Machine-learning estimates, not calculations

* hexagonal MgTe(101̄0) on orthorhombic Sr₂Sn(001): ML-predicted r²SCAN+rVV10 work of interfacial separation 0.81 J/m2
* tetragonal MnPd(110) on rhombohedral BiFeO₃(112̄0): ML-predicted r²SCAN+rVV10 (remark: this method failed a lab check: work of separation) work of interfacial separation 2.09 J/m2
* cubic NiMnSb(110) on tetragonal ZrO₂(100): ML-predicted r²SCAN+rVV10 (remark: this method failed a lab check: work of separation) work of interfacial separation 1.38 J/m2
* tetragonal NbPd₃(112) on rhombohedral InBO₃(101̄1): ML-predicted r²SCAN+rVV10 (remark: this method failed a lab check: work of separation) work of interfacial separation 2.06 J/m2
* cubic LaCd(111) on hexagonal Lu(0001): ML-predicted r²SCAN+rVV10 work of interfacial separation 2.18 J/m2
* La(111) on NbN(001) (rock salt structure): ML-predicted r²SCAN+rVV10 (remark: this method has passed no lab check, and failed one on pairs that react) work of separation (WoS) 2.32 J/m2
* P21/m TiS3(001) on P42/mnm SnO2(101): ML-predicted r²SCAN+rVV10 work of interfacial separation 0.36 J/m2
* Pm-3m HoRh(111) on P63mc MoN(10-10): ML-predicted r²SCAN+rVV10 work of interfacial separation 3.31 J/m2
* P4/nmm NaMgAs(101) on Pm-3m BaZrO3(100): ML-predicted r²SCAN+rVV10 work of interfacial separation 1.48 J/m2
* cubic SrMg(111) on hexagonal Ta₂GaC(0001): ML-predicted r²SCAN+rVV10 work of interfacial separation 2.51 J/m2
* interface between CoAl(110) and W₂C(111): ML-predicted r²SCAN+rVV10 (remark: this method has passed no lab check, and failed one on pairs that react) work of separation (WoS) 3.53 J/m2
* W(100) [Im3̄m] on cubic Na₂Se(111): ML-predicted r²SCAN+rVV10 (remark: this method failed a lab check: work of separation) work of interfacial separation 0.76 J/m2
* cubic Rb₂PtCl₆(110) on cubic TmN(100): ML-predicted r²SCAN+rVV10 work of interfacial separation 0.47 J/m2
* cubic InAs(111)A on tetragonal FeGa₃(111): ML-predicted r²SCAN+rVV10 work of interfacial separation 1.69 J/m2
* hexagonal Ru₇B₃(112̄0) on cubic LaMg₃(111): ML-predicted r²SCAN+rVV10 work of interfacial separation 3.83 J/m2
* Ce(001) on C-ended Ti3AlC(001) (antiperovskite structure): ML-predicted r²SCAN+rVV10 (remark: this method has passed no lab check, and failed one on pairs that react) work of separation (WoS) 2.52 J/m2
* cubic Cu₃VSe₄(100) on cubic C(100): ML-predicted r²SCAN+rVV10 work of interfacial separation 1.35 J/m2
* cubic Al(110) on orthorhombic BaMgF₄(010): ML-predicted r²SCAN+rVV10 (remark: this method failed a lab check: work of separation) work of interfacial separation 0.45 J/m2
* cubic YAg(110) on orthorhombic Cu₃Ge(001): ML-predicted r²SCAN+rVV10 work of interfacial separation 2.51 J/m2
* Fddd TiSi2(001) on R-3 ZnGeO3(0001): ML-predicted r²SCAN+rVV10 (remark: this method failed a lab check: work of separation) work of interfacial separation 1.49 J/m2
* P4/mmm TiAl(101) on Pm-3m PrMg(100): ML-predicted r²SCAN+rVV10 work of interfacial separation 2.23 J/m2
* orthorhombic PtSi(101) on cubic Co(111): ML-predicted r²SCAN+rVV10 work of interfacial separation 3.65 J/m2
* interface between Y(0001) and rock salt-structured TaN(001): ML-predicted r²SCAN+rVV10 (remark: this method has passed no lab check, and failed one on pairs that react) work of separation (WoS) 2.73 J/m2
* hexagonal TaB₂(0001) on orthorhombic InS(010): ML-predicted r²SCAN+rVV10 (remark: this method failed a lab check: work of separation) work of interfacial separation 3.41 J/m2